Cl8 In2 Pb3 (C2/m, monoclinic) by ML-r²SCAN+rVV10 shifted to the HSE06 gap → ideal solar cell efficiency for a 0.5 μm thick absorber with direct absorption only 1 %
Ge3 O8 Sr1 (P4<sub>2</sub>/m, tetragonal) by ML-r²SCAN shifted to the HSE06 gap → ideal solar cell efficiency for a 0.5 μm thick absorber with direct absorption only 0 %
Ga1 La1 O2 Se2 Sr1 (P2<sub>1</sub>, monoclinic) by ML-r²SCAN shifted to the HSE06 gap+SOC → ideal solar cell efficiency for a 0.5 μm thick absorber with direct absorption only 1 %
B2 F3 O3 (P1, triclinic) by ML-r²SCAN+U shifted to the HSE06 gap → ideal solar cell efficiency for a 0.5 μm thick absorber with direct absorption only 0 %
Fe1 Ge1 Mn1 O4 (Pnma, orthorhombic) by ML-r²SCAN+U shifted to the HSE06 gap → ideal solar cell efficiency for a 0.5 μm thick absorber with direct absorption only 4 %
Fr2 O2 Se2 U1 (C2/m, monoclinic) by ML-r²SCAN+rVV10 shifted to the HSE06 gap → ideal solar cell efficiency for a 0.5 μm thick absorber with direct absorption only 14 %
RbAs7 (I41/acd) by ML-r²SCAN shifted to the HSE06 gap → ideal solar cell efficiency for a 0.5 μm thick absorber with direct absorption only 22 %
O12 P2 Se1 Zr2 (Cc, monoclinic) by ML-r²SCAN shifted to the HSE06 gap → ideal solar cell efficiency for a 0.5 μm thick absorber with direct absorption only 0 %